Predictions of a model fitted to DFT for known or invented materials (not simulated directly):

With ML-r2SCAN, we obtain for the Ta-Ru-Rh compound TaRuRh₂ (space group P4/mmm) a bulk modulus B of 294 GPa.

With ML-r²SCAN+rVV10, we obtain for KCsYCl₅ (potassium cesium yttrium chloride) (space group R3m) a hole DOS mass mdh of 8.0 m_0.

With ML-r²SCAN+rVV10, we obtain for C₄H₁₂Cl₄Se₂Po (space group P2₁/c) an energy separation to the next conduction band of 0.00 eV.

Calculations on Y16Mn21Co3Si5Sn35 (space group Cmmm) with ML-r2SCAN yield a spin polarization of the current of 18 %.

With ML-r²SCAN+rVV10, we obtain for Ba₅Ti₃SnSe₂S₁₁ (space group Cm) a vibrational contribution to the free energy at 50 K of 31.8 meV atom⁻¹.

With ML-r2SCAN, we obtain for Sc₆Ag₂CO (space group Fm-3m) a Poisson's ratio of 0.268.

With ML-r²SCAN+rVV10 with HSE06 band edges, we obtain for the AuSn(10-10)/GaSb(100) interface, fit 2 (remark: this method failed a lab check) a φBp of 0.02 eV.

Calculations on the Sr-Pt-In compound Sr₂Pt₂In (space group C2/c) with ML-r2SCAN yield an elastic tensor component C66 of 33.3 GPa.

With ML-r2SCAN, we obtain for BaTi₃CO₅ (space group P2₁/c) a polaron effective mass mp* (holes) of 5.1 m_0.

Calculations on C14H6CuO7 (space group C2221) with ML-r²SCAN+rVV10 yield a predicted derivative of the smallest direct gap with respect to ln V of 0.21 eV.

Calculations on the Sr-Pd-Zn-In compound Sr₂Pd₃ZnIn₄ (space group P-4m2) with ML-r2SCAN yield an imaginary dielectric function ε2(633 nm) of 11.4.

Calculations on HfPdPtCu (space group I-4m2) with ML-r2SCAN yield a reflectance at 633 nm of 52.3 %.

Calculations on Te3Mo4WO24 (space group P21/c) with ML-r²SCAN with spin–orbit coupling yield a conduction-band spin-splitting coefficient α of 0.0000 eV Å.

With ML-HSE06, we obtain for Hf₈Si₃GeC₄O₃₂ (space group C2/m) a predicted smallest valence-to-conduction band separation at the same k-point of 5.89 eV.

Calculations on FeSrGaO₄ (iron strontium gallium oxide) (space group P4₁22) with ML-r²SCAN+U shifted to the HSE06 gap yield a long-wavelength refractive-index anisotropy of 0.0153.

Calculations on Ce₁₀TlIn₃O₂₄ (cerium thallium indium oxide) (space group R-3) with ML-r²SCAN+U yield a saturation magnetic polarisation Js of 0.053 T.